Output of a DFT surrogate for known or invented materials (not simulated directly)

compound, method, remark, work of separation [J m-2]
GdCl3 in bilayer form, ML-r2SCAN+rVV10, this method failed a lab check, 0.26
Pb2As2S5 in bilayer form, ML-r2SCAN+rVV10, this method failed a lab check, 0.31
NiAsO in bilayer form, ML-r2SCAN+rVV10, this method failed a lab check, 0.44
InTe in bilayer form, ML-r2SCAN+rVV10, this method failed a lab check, 0.23
FeCl2 in bilayer form, ML-r2SCAN+rVV10, this method failed a lab check, 0.21
bilayer BiOI, ML-r2SCAN+rVV10, this method failed a lab check, 0.27
bilayer HfGeTe4, ML-r2SCAN+rVV10, this method failed a lab check, 0.35
FeGeTe3 in bilayer form, ML-r2SCAN+rVV10, this method failed a lab check, 0.31
TaReTe4 in bilayer form, ML-r2SCAN+rVV10, this method failed a lab check, 0.35
ZnAsS3 in bilayer form, ML-r2SCAN+rVV10, this method failed a lab check, 0.27
Sb4Te3Se3 in bilayer form, ML-r2SCAN+rVV10, this method failed a lab check, 0.31
GeS in bilayer form, ML-r2SCAN+rVV10, this method failed a lab check, 0.46